Approximate values: calculated results with some random noise added.

Within approximate r2SCAN meta-GGA, the upper bound on the migration barrier (in all three dimensions) for Cr interstitial migration in rutile GeO2 (P42/mnm, triply positive, unpaired electrons: 3) comes to 1.99 eV.
The approximate r2SCAN meta-GGA upper bound on the migration barrier (in all three dimensions) for Na interstitial migration in rutile GeO2 (P42/mnm, singly positive) is about 2.87 eV.
The entry for Ta interstitial migration in wurtzite BeO (P63mc, net charge +5) (remark: r2SCAN's barrier changed by +0.32 eV from the smaller supercell to the larger, so it may not be converged in the cell's size; In r2SCAN another form that isn't compact lies up to 0.2 eV below the one that the barrier counts from) records the approximate r2SCAN meta-GGA upper bound on the migration barrier (in all three dimensions) as 1.91 eV.
If approximate r2SCAN meta-GGA is used for Pd migration by the interstitial mechanism in HfO2 (Pca21, polar orthorhombic, charge 0), the resulting upper bound on the migration barrier (within the (0 1 0) plane) is about 1.55 eV.
Question: For diffusion of the Ti(Hf)-V(Hf) complex in polar orthorhombic HfO2 (Pca21, net charge -4), what is the upper bound on the migration barrier (within the (0 1 0) plane) in approximate r2SCAN meta-GGA? Answer: 2.82 eV.
Our approximate r2SCAN meta-GGA estimate of the upper bound on the migration barrier (in all three dimensions) for Pt interstitial migration in monoclinic ZrO2 (P21/c, net charge 0) (remark: The lowest form's or the saddle's largest moves, in the smaller cell and then in HSE06, add up to over 0.8 Å, so HSE06's value is less sure) is about 2.9 eV.
Q: What is the approximate r2SCAN meta-GGA upper bound on the migration barrier (within the (0 0 1) plane) for Mg migration by the vacancy mechanism in Al2O3 (C2/m, θ-phase, on Al's site, paired with a vacancy of Al, charge -4)? A: 3.7 eV.
